# Estimates from a network trained on simulations (not simulated directly)

| Crystal | Symmetry | Case | Functional | Remark | Result |
|---|---|---|---|---|---|
| ordered Mg$_{0.4}$Cd$_{0.6}$Te$_{0.2}$S$_{0.8}$ | I$\bar{4}$m2 | vanadium atom occupying a Mg lattice site | ML-HSE06 | further charges may be stable | (1+/0) thermodynamic transition level above the valence band edge 0.76 eV |
| NiNbO$_{3}$ | P$\bar{1}$ | - | ML-HSE06 | - | estimated E$_{g}$ 1.58 eV |
| La10TaMn4NbSn8 | P-3m1 | - | ML-r2SCAN | - | modulus of rigidity (G) 33.4 GPa |
| amorphous Ta$_{2}$O$_{5}$/monolayer WS$_{2}$ heterojunction | - | - | ML-r²SCAN with hybrid band edges | a learned potential made the glass; this method failed a lab check | conduction band offset ΔE$_{c}$ (positive if lower in WS$_{2}$) 0.65 eV |
| PtGe$_{2}$(110) covered by SrTiO$_{3}$(100) | - | - | ML-r²SCAN+rVV10 | this method failed a lab check | separation work 0.94 J/m2 |
| Ni$_{8}$MnCu | P4/m | - | ML-r²SCAN+rVV10 | - | enthalpy of formation -0.05 eV/atom |
| Ti3MoN5 | P21 | - | ML-r2SCAN | - | plasma energy ħω_p (r2SCAN) 2.52 eV |
| Tb$_{2}$Co$_{3}$Ge$_{5}$ | Ibam | (141) slab | ML-PBEsol | - | surface energy σ 1.44 J/m2 |